Estimated by a model fitted to DFT

Q: What does estimated r2SCAN+rVV10 give for Cmcm YGe(001) on Fd-3m YPt2(110)?
A: The ideal work of separation is 2.68 J/m2.

Task: estimate the estimated r2SCAN+rVV10 result for Pnnm Zr2Se(100) on R3m InSe(0001) (remark: this method failed a lab check: work of separation).
Answer: ideal work of separation 0.82 J/m2

Q: What does estimated r2SCAN+rVV10 give for the nickel disilicide (111)/TmIn3 (100) interface?
A: The ideal work of separation is 2.09 J/m2.

Q: What does estimated r2SCAN+rVV10 give for I41md NbAs(101) on R-3 CrGeTe3(0001) (remark: this method failed a lab check: work of separation)?
A: The ideal work of separation is 0.74 J/m2.

Q: What does estimated r2SCAN+rVV10 give for P63/mmc Hf(10-11) on Fm-3m Au(100)?
A: The ideal work of separation is 4.2 J/m2.

Q: What does estimated r2SCAN+rVV10 give for the titanium disilicide (010) [Fddd]/Ti3InN (100) interface?
A: The ideal work of separation is 3.25 J/m2.

Task: estimate the estimated r2SCAN+rVV10 result for the α-W (100)/strontium stannate (001) interface (remark: this method failed a lab check: work of separation).
Answer: ideal work of separation 3.64 J/m2

Task: estimate the estimated r2SCAN+rVV10 result for F-43m ZnTe(110) on I-42d ZnSnSb2(100).
Answer: ideal work of separation 0.36 J/m2

Task: estimate the estimated r2SCAN+rVV10 result for the aluminum phosphide (111)A/antimony telluride (0001) interface.
Answer: ideal work of separation 0.33 J/m2

Task: estimate the estimated r2SCAN+rVV10 result for P63/mcm Y5Ge3(0001) on F-43m ZnTe(111)A (remark: this method failed a lab check: work of separation).
Answer: ideal work of separation 1.93 J/m2

Q: What does estimated r2SCAN+rVV10 give for the scandium monosilicide (001)/sodium (110) interface?
A: The ideal work of separation is 0.87 J/m2.

Q: What does estimated r2SCAN+rVV10 give for the LuRh2 (110)/niobium (110) interface?
A: The ideal work of separation is 4.58 J/m2.

Task: estimate the estimated r2SCAN+rVV10 result for the tantalum triselenide (001)/rhodium(III) sulfide (010) interface (remark: this method failed a lab check: work of separation).
Answer: ideal work of separation 0.56 J/m2

Task: estimate the estimated r2SCAN+rVV10 result for the vanadium (100)/dysprosium oxide (110) interface (remark: this method failed a lab check: work of separation).
Answer: ideal work of separation 2.19 J/m2

Task: estimate the estimated r2SCAN+rVV10 result for the tantalum hemicarbide (01-11)/Co2AlSi2 (01-11) interface.
Answer: ideal work of separation 3.48 J/m2

Q: What does estimated r2SCAN+rVV10 give for Ca(001) on Mo2C(111) (ζ-Fe2N structure) (remark: this method has passed no lab check, and failed one on pairs that react)?
A: The ideal work of separation is 2.25 J/m2.

Q: What does estimated r2SCAN+rVV10 give for the ZrW2 (110)/tantalum monoboride (010) interface?
A: The ideal work of separation is 5.65 J/m2.

Q: What does estimated r2SCAN+rVV10 give for the PrMg (100)/titanium digermanide (111) interface?
A: The ideal work of separation is 2.5 J/m2.

Task: estimate the estimated r2SCAN+rVV10 result for Ga(010) on NbC(001) (rock salt structure) (remark: this method has passed no lab check, and failed one on pairs that react).
Answer: ideal work of separation 1.57 J/m2

Q: What does estimated r2SCAN+rVV10 give for the TbZn (110)/YbHg (100) interface?
A: The ideal work of separation is 2.06 J/m2.

Task: estimate the estimated r2SCAN+rVV10 result for the Hf5Ge3 (10-10)/nickel subsulfide (01-12) interface.
Answer: ideal work of separation 3.88 J/m2

Task: estimate the estimated r2SCAN+rVV10 result for the niobium arsenide (001)/bismuth iridate (100) interface.
Answer: ideal work of separation 3.44 J/m2

Q: What does estimated r2SCAN+rVV10 give for Cmcm CrB(111) on Fm-3m Pd(111)?
A: The ideal work of separation is 4.08 J/m2.

Q: What does estimated r2SCAN+rVV10 give for the strontium (111)/V-terminated trivanadium silicide (001) interface (remark: this method has passed no lab check, and failed one on pairs that react)?
A: The ideal work of separation is 1.62 J/m2.

Task: estimate the estimated r2SCAN+rVV10 result for the V3B2 (201)/tantalum disulfide (0001) interface.
Answer: ideal work of separation 2.18 J/m2

Task: estimate the estimated r2SCAN+rVV10 result for the VNi3 (001)/RbSmS2 (11-20) interface (remark: this method failed a lab check: work of separation).
Answer: ideal work of separation 1.9 J/m2

Task: estimate the estimated r2SCAN+rVV10 result for the scandium trialuminide (100)/Ti2AlN (0001) interface.
Answer: ideal work of separation 3.99 J/m2

Task: estimate the estimated r2SCAN+rVV10 result for the AuSn (10-10)/lanthanum oxytelluride (101) interface (remark: this method failed a lab check: work of separation).
Answer: ideal work of separation 0.78 J/m2

Task: estimate the estimated r2SCAN+rVV10 result for the indium (101)/VTc (111) interface.
Answer: ideal work of separation 3.2 J/m2

Task: estimate the estimated r2SCAN+rVV10 result for the scandium arsenide (100)/titanium dioxide (112) [I4_1/amd] interface (remark: this method failed a lab check: work of separation).
Answer: ideal work of separation 1.55 J/m2

Task: estimate the estimated r2SCAN+rVV10 result for the beryllium (0001)/tungsten diselenide (0001) interface (remark: this method failed a lab check: work of separation).
Answer: ideal work of separation 0.37 J/m2

Task: estimate the estimated r2SCAN+rVV10 result for the V3Sb (111)/vanadium pentoxide (001) interface (remark: this method failed a lab check: work of separation).
Answer: ideal work of separation 4.27 J/m2